Estimates from a network trained on simulations for real and hypothetical materials.

## Sr2Au2Al3 in C2/m, No. 12
ML-r2SCAN meta-GGA results
Debye temperature: 251 K

## Ba6PdAuTa in P312, No. 149
ML-r2SCAN meta-GGA results
Debye temperature: 107 K

## As4RuS8 in C2/m, No. 12
ML-r2SCAN meta-GGA results
Debye temperature: 268 K

## Ag6ZnSb in P4/mmm, No. 123
ML-r2SCAN meta-GGA results
Debye temperature: 181 K

## Na2CoYO4 in Pc, No. 7
ML-r2SCAN+U results
Debye temperature: 422 K

## PdNiAl6 in P4/mmm, No. 123
ML-r2SCAN meta-GGA results
Debye temperature: 466 K

## AuNi4Pt4 in I4/mmm, No. 139
ML-r2SCAN meta-GGA results
Debye temperature: 301 K

## La4Mg2SbTe4Se in Pnma, No. 62
ML-r2SCAN+rVV10 results
Debye temperature: 232 K